Estimates only: a machine-learned model predicted what each named method would give, and no value below is a calculation or measurement. Some random noise has been added.

Going by surrogate HSE06, the pair binding energy (neutral charge states, negative if unbound) for one Be atom in place of a host Si atom with one Ti atom in an interstitial position as its nearest neighbour in silicon should be 2.1 eV.
If you need the incremental interstitial binding energy for an extra Ta atom between lattice sites bound to the vacancy-dopant cluster SiV in germanium (remark: all defects neutral), surrogate HSE06 gives 3.5 eV.
Within surrogate HSE06, the association energy (energy released on pairing, with all species neutral) for SiGe with substitutional vanadium on the Ge site sitting right next to a vacancy left by a missing Si atom comes to about 2.9 eV.
The surrogate HSE06 value of the defect binding energy (pair and separate parts all uncharged, positive means bound) for interstitial F immediately neighbouring O at an interstitial site in SiGe (F-43m) is about 1.4 eV.
The value we adopt for the surrogate HSE06 vacancy-dopant cluster binding energy (amount by which the neutral cluster lies below all its isolated neutral parts) of a monovacancy with one Bi and one C substituted in its first shell in germanium is 2.2 eV.
The defect-pair binding energy (all species neutral, positive for attraction) obtained with surrogate HSE06 for a monovacancy immediately neighbouring a single Hf atom replacing Si in silicon is 2.8 eV.
This section concerns SiGe, ordered as zinc blende (the real alloy is random) containing O at an interstitial site and Nb substituting for Ge as nearest neighbours, whose binding energy (drop in energy from two distant neutral defects to one neutral pair) in surrogate HSE06 is 1.8 eV.
For interstitial vanadium bound to a vacancy whose nearest neighbours include three C in Ge (remark: all defects neutral), we find the surrogate HSE06 binding energy of the added interstitial to be 5.1 eV.
The surrogate HSE06 value of the binding energy (neutral pair relative to its separate neutral parts, positive if bound) for Zn occupying one Ge site immediately neighbouring one Ag atom in an interstitial position in SiGe, ordered as zinc blende (the real alloy is random) is 1.5 eV.
At the surrogate HSE06 level, the defect binding energy (pair and separate parts all uncharged, positive means bound) for a substitutional H atom paired with an extra Ni atom between lattice sites at nearest-neighbour distance in germanium is 2.9 eV.
This section concerns the nearest-neighbour configuration of substitutional Co on the Ge site and one Cl atom in an interstitial position in Ge (Fd-3m), whose binding energy (neutral pair relative to its separate neutral parts, positive if bound) in surrogate HSE06 is 0.57 eV.
The value we adopt for the surrogate HSE06 defect-defect binding energy of Cr at an interstitial site and substitutional Zr on the Si site on neighbouring sites in silicon (remark: all defects neutral) is 1.26 eV.
Using surrogate HSE06, we find that the pair binding energy for Ge (Fd-3m) containing a single Cl interstitial and substitutional Re as nearest neighbours (remark: all defects neutral) is 1.2 eV.
For a system consisting of Ge with a substitutional Li atom sitting right next to the Fe-on-Ge substitution, the surrogate HSE06 binding energy (separated minus paired, all defects neutral) is 1.3 eV.
Evaluating the pair binding energy for the first-neighbour pair formed by W at a site normally held by Si and interstitial Zr in silicon (remark: all defects neutral) with surrogate HSE06 gives 2.2 eV.
